# Surrogate-model predictions for known or invented materials

We ran ML-r²SCAN on ScNi₆Al₆ (Immm) and found that its max. plasma freq. is 4.89 eV.
When BaZrH2Cl8 (P-1) is calculated with ML-r²SCAN+rVV10 shifted to the HSE06 gap, the long-wavelength index of refraction is 1.77.
When Nb₂BC (Cmcm) is calculated with ML-r²SCAN, the vibrational free energy at 1000 K is -182 meV/atom.
When ZnSO4 (Cmcm) is calculated with ML-r²SCAN, the polaron effective mass m*_p (electron) is 0.79 m₀.